Surrogate-model predictions

Pmc21 AlGaN2(010) [wurtzite (10-10)] on P63/mmc BaAgSb(10-12)
functional: ML-predicted r2SCAN+rVV10
work of separation W_sep: 1.4 J/m2

orthorhombic ZrPtGe(100)/tetragonal ditantalum silicide (101)
functional: ML-predicted r2SCAN+rVV10
work of separation W_sep: 3.7 J/m2

P-3m1 BaMg2Bi2(10-11) on I41/a CaZnF4(101)
functional: ML-predicted r2SCAN+rVV10
work of separation W_sep: 1.1 J/m2

I4/mmm NbPd3(001) on Fm-3m LaMg3(100)
functional: ML-predicted r2SCAN+rVV10
work of separation W_sep: 2.9 J/m2

lead(001) on a C49-structured hafnium disilicide (101) substrate
functional: ML-predicted r2SCAN+rVV10
remark: this method has passed no lab check, and failed one on pairs that react
work of separation W_sep: 1.2 J/m2

NiAl(110) on TiAl-ended Ti3AlN(001) (antiperovskite structure)
functional: ML-predicted r2SCAN+rVV10
remark: this method has passed no lab check, and failed one on pairs that react
work of separation W_sep: 3 J/m2

D03 LaMg₃(100)/NaTl-type LiGa(100)
functional: ML-predicted r2SCAN+rVV10
work of separation W_sep: 1.7 J/m2

I4/mmm Y2BiO2(103) on I4/mmm MoSi2(101)
functional: ML-predicted r2SCAN+rVV10
work of separation W_sep: 1.5 J/m2

tetragonal lanthanum oxytelluride (103)/cubic manganese selenide (100)
functional: ML-predicted r2SCAN+rVV10
work of separation W_sep: 0.9 J/m2

Pm-3m Cu3Au(110) on P-3m1 MgBr2(0001)
functional: ML-predicted r2SCAN+rVV10
remark: this method failed a lab check: work of separation
work of separation W_sep: 0.3 J/m2

orthorhombic Y₄C₅(100)/AlB2-type yttrium disilicide (112̄0)
functional: ML-predicted r2SCAN+rVV10
work of separation W_sep: 1.2 J/m2

trigonal Zr₅Te₆(112̄0)/monoclinic niobium triselenide (001)
functional: ML-predicted r2SCAN+rVV10
work of separation W_sep: 1.1 J/m2

tetragonal titanium aluminide (110)/monoclinic strontium metaniobate (011)
functional: ML-predicted r2SCAN+rVV10
remark: this method failed a lab check: work of separation
work of separation W_sep: 1 J/m2

P6222 NbGe2(10-10) on Im-3m Nb(110)
functional: ML-predicted r2SCAN+rVV10
work of separation W_sep: 3.6 J/m2

FeB-type zirconium monogermanide (001)/hexagonal CaAgP(0001)
functional: ML-predicted r2SCAN+rVV10
remark: this method failed a lab check: work of separation
work of separation W_sep: 1.4 J/m2

C2/c LaNbO4(22-1) on Immm Sr2PdO3(001)
functional: ML-predicted r2SCAN+rVV10
work of separation W_sep: 1.1 J/m2

Im-3m Nb(110) on C2/m MgV2O6(10-1)
functional: ML-predicted r2SCAN+rVV10
remark: this method failed a lab check: work of separation
work of separation W_sep: 3.1 J/m2

cubic ruthenium aluminide (100)/tetragonal Ta₄N₅(001)
functional: ML-predicted r2SCAN+rVV10
work of separation W_sep: 5.8 J/m2

rhombohedral bismuth(0001)/orthorhombic silicon disulfide (010)
functional: ML-predicted r2SCAN+rVV10
remark: this method failed a lab check: work of separation
work of separation W_sep: 0.2 J/m2

marcasite-type copper diselenide (001)/MAX-phase Ti₂GaN(0001)
functional: ML-predicted r2SCAN+rVV10
work of separation W_sep: 4.2 J/m2

trigonal SrMg₂Sb₂(0001)/rhombohedral KLaTe₂(101̄1)
functional: ML-predicted r2SCAN+rVV10
work of separation W_sep: 0.4 J/m2

tin(100) on a valentinite-structured antimony trioxide (100) substrate
functional: ML-predicted r2SCAN+rVV10
remark: this method failed a lab check: a work of adhesion's change between two substrates
work of separation W_sep: 0.2 J/m2

β-Mo₂N(001)/cubic lutetium monosulfide (100)
functional: ML-predicted r2SCAN+rVV10
work of separation W_sep: 1.8 J/m2

P6/mmm SrAg5(10-10) on Fd-3m LiGa(110)
functional: ML-predicted r2SCAN+rVV10
work of separation W_sep: 1.5 J/m2